Machine-learning estimates, not calculations

4H-SiC, diffusion of Si-site Mo via Si vacancies, neutral charge state | ML-estimated r2SCAN | migration barrier: 5.32 eV